Estimated by a model fitted to DFT

film of P-6m2 ZrTe(11-20) on P63/m Si3N4(0001) by ML-estimated r²SCAN+rVV10 (remark: this method failed a lab check: work of separation) -> work of separation W_sep 2.56 J/m^2
film of P-31c Ti3O(10-11) on C2/m Ni3Sn4(100) by ML-estimated r²SCAN+rVV10 -> work of separation W_sep 3.7 J/m^2
film of Fdd2 PdF4(010) on P4/nmm AgLaOS(001) by ML-estimated r²SCAN+rVV10 -> work of separation W_sep 1.75 J/m^2
film of I4/mcm Ta2B(001) on Fm-3m Ag(100) by ML-estimated r²SCAN+rVV10 -> work of separation W_sep 3.28 J/m^2
film of P21/m ZrS3(001) on P4/mbm RbAlF4(001) by ML-estimated r²SCAN+rVV10 -> work of separation W_sep 0.11 J/m^2
film of Pn-3m Cu2O(111) on R-3m B6O(10-11) by ML-estimated r²SCAN+rVV10 -> work of separation W_sep 2.6 J/m^2
film of Fm-3m La(111) on I4/mmm Pa(101) by ML-estimated r²SCAN+rVV10 -> work of separation W_sep 2.49 J/m^2
film of P63/mmc AuSn(10-10) on Pnma Cr3C2(001) by ML-estimated r²SCAN+rVV10 -> work of separation W_sep 2.41 J/m^2
film of Pm-3m NdCd(100) on Pm-3m VIr3(111) by ML-estimated r²SCAN+rVV10 -> work of separation W_sep 3.78 J/m^2
film of Pm-3m HoTl(100) on I41md NbAs(103) by ML-estimated r²SCAN+rVV10 -> work of separation W_sep 2.82 J/m^2
P212121 Ag2GeO3(001) on P4/mbm KAlF4(001) by ML-estimated r²SCAN+rVV10 -> work of separation W_sep 0.21 J/m^2
film of R-3m MoB2(10-14) on Fd-3m MgIn2S4(100) by ML-estimated r²SCAN+rVV10 (remark: this method failed a lab check: work of separation) -> work of separation W_sep 1.62 J/m^2
film of P63/mcm Sc5Si3(10-10) on P4132 Ta3Al2C(110) by ML-estimated r²SCAN+rVV10 -> work of separation W_sep 3.1 J/m^2
Pt(111) on NbC(110) (rock salt structure) by ML-estimated r²SCAN+rVV10 (remark: this method has passed no lab check, and failed one on pairs that react) -> work of separation W_sep 4.43 J/m^2
Pb(111) on GaN(11−20) (wurtzite structure) by ML-estimated r²SCAN+rVV10 (remark: this method failed its lab check) -> work of separation W_sep 0.8 J/m^2
Pnma NiSi(001) on F-43m CdSe(110) by ML-estimated r²SCAN+rVV10 (remark: this method failed a lab check: work of separation) -> work of separation W_sep 1.01 J/m^2
Fm-3m Cu(100) on I4/mmm BaO2(001) by ML-estimated r²SCAN+rVV10 (remark: this method failed a lab check: work of separation) -> work of separation W_sep 0.89 J/m^2
film of R-3m Sr3P2O8(01-12) on F-43m TmNiSb(110) by ML-estimated r²SCAN+rVV10 -> work of separation W_sep 0.97 J/m^2
film of I4/mcm Hf2Ge(101) on P-3m1 Ni2In3(01-11) by ML-estimated r²SCAN+rVV10 -> work of separation W_sep 2.54 J/m^2
film of Pm-3m Ti3AlN(110) on Fm-3m MgO(100) by ML-estimated r²SCAN+rVV10 (remark: this method failed a lab check: work of separation) -> work of separation W_sep 1.96 J/m^2
film of Cmce Ga(100) on Cmcm ScGe2(010) by ML-estimated r²SCAN+rVV10 -> work of separation W_sep 1.92 J/m^2
film of Cmcm Sr3Sn2O7(100) on Amm2 BaTiO3(010) by ML-estimated r²SCAN+rVV10 -> work of separation W_sep 0.69 J/m^2
Ca(111) on Ta2C(0001) by ML-estimated r²SCAN+rVV10 (remark: this method has passed no lab check, and failed one on pairs that react) -> work of separation W_sep 2.24 J/m^2
film of P63/mmc Cd(0001) on P63/mmc NiAs(10-11) by ML-estimated r²SCAN+rVV10 -> work of separation W_sep 1.67 J/m^2
Pnma BaCu2Se2(101) on Fm-3m LiI(111) by ML-estimated r²SCAN+rVV10 -> work of separation W_sep 0.84 J/m^2
film of P4/nmm HfSiS(001) on Fm-3m Na2Te(111) by ML-estimated r²SCAN+rVV10 (remark: this method failed a lab check: work of separation) -> work of separation W_sep 0.25 J/m^2
film of Fm-3m NaCl(100) on I-42m Cu2CdGeTe4(001) by ML-estimated r²SCAN+rVV10 -> work of separation W_sep 0.25 J/m^2
film of Pm-3m HoRh(111) on Pm-3m YPt3(100) by ML-estimated r²SCAN+rVV10 -> work of separation W_sep 3.96 J/m^2
film of P63/mmc Sr(0001) on R-3m MoB2(10-11) by ML-estimated r²SCAN+rVV10 -> work of separation W_sep 2.71 J/m^2
film of R-3m Pt3Te4(0001) on F-43m SiC(111)B by ML-estimated r²SCAN+rVV10 (remark: this method failed a lab check: work of separation) -> work of separation W_sep 0.83 J/m^2
Fm-3m Rb2PbCl6(110) on R-3c Ba3W2O9(01-12) by ML-estimated r²SCAN+rVV10 -> work of separation W_sep 0.23 J/m^2
Pm-3m SrMg(111) on Fm-3m Al(111) by ML-estimated r²SCAN+rVV10 -> work of separation W_sep 1.5 J/m^2